Learned estimates of DFT results for materials that may not exist:

1. crystalline IrTa/amorphous HfSiO4 interface: ML-r2SCAN (remark: a learned potential made the glass) unrelaxed work of separation 2.5 J/m²
2. Pt2Pd5Ni6Cu6Zn5 (space group Immm, #71): ML-r2SCAN plasma frequency 4.2 eV
3. TaRh3 in contact with H-terminated diamond(110): ML-r2SCAN with HSE06 band edges (remark: this method failed a lab check) electron barrier 4.8 eV
4. In0.75Al0.25As0.4375P0.5625/GaAs1−xSbx (x = 0.8125) heterojunction, coherently strained to (001)-oriented GaSb: ML-HSE06 with spin–orbit coupling (remark: this method failed a lab check) electron barrier from the first layer into the second 0.1 eV
5. Pb3(AsO4)2 (space group R-3m), As migration by the vacancy mechanism, charge: 2, path: the easiest: ML-HSE06 on a learned potential's paths migration barrier 1.8 eV
6. Sn2Ga3CuSe2 (space group P-4m2, #115), Se antisite on the Sn site: ML-DD-RSH-CAM (remark: further charges may be stable) transition level above valence band (+1/0) 0.4 eV
7. P42/mnm MoO2(101) on P-4m2 InGaSb2(100) [zincblende (110)]: ML-r2SCAN+rVV10 (remark: this method failed a lab check) work of separation 0.8 J/m²
8. IrCaKH6 (space group F-43m, #216): ML-r2SCAN estimated band gap 3.7 eV
9. Ga2AlSc8Sb4S2 (space group P3m1, #156), (11-20) surface plane: ML-r2SCAN work function 3.8 eV
10. In0.3125Ga0.6875As0.25P0.75/InxAl1−xP (x = 0.625) heterojunction, coherently strained to (001)-oriented GaSb: ML-HSE06 with spin–orbit coupling (remark: this method failed a lab check) electron barrier from the first layer into the second 0.5 eV
11. TaPd2 in contact with SiGe(001): ML-r2SCAN interface energy 0.1 J/m²
12. Ti4Ni3Ir (space group R-3m): ML-r2SCAN bulk modulus 183 GPa
13. Al8DyLa3P4Br24 (space group P-1, #2), (100) surface plane: ML-r2SCAN+rVV10 (remark: 4f levels left out) ionization energy 6.3 eV
14. Mg2Ni3SbO8 (space group C2/m), (10-11) surface: ML-r2SCAN work function 4.2 eV
15. MgP15 (space group P-1): ML-HSE06 estimated band gap 0.2 eV
16. ordered Zn0.25Hg0.75Te (space group R3m, #160), interstitial Zn diffusion, ion charge: 2, path: the easiest: ML-r2SCAN on a learned potential's paths migration barrier 0.7 eV
17. C5H7N3O3 (space group P21/c, #14): ML-r2SCAN+rVV10 formation energy -0.3 eV/atom
18. YS in contact with AlAs(001): ML-r2SCAN with HSE06 band edges (remark: this method failed a lab check) electron barrier 1.1 eV
19. IrVAgSi (space group F-43m, #216): ML-r2SCAN bulk modulus 189 GPa
20. Hg2MgSe3 (space group Imm2, #44): ML-r2SCAN and r2SCAN+rVV10 static dielectric constant 16
21. Mn2CrV3O12 (space group C2/c, #15): ML-r2SCAN+U hole mass 5 m_e
22. amorphous Ga63Te16Se21: an ML model of a learned potential density 4.9 g/cm³
23. a-SiO2/a-HfO2 interface with Pr–Ti oxide interlayer (cation ratio 75:25): ML-r2SCAN (remark: a learned potential made the glass; this method failed a lab check; the HfO2 is largely crystalline) threshold shift -0.46 V
24. Al(111)/K2MgH4(001), lattice match 2: ML-r2SCAN+rVV10 with HSE06 band edges (remark: this method failed a lab check) electron barrier 2.7 eV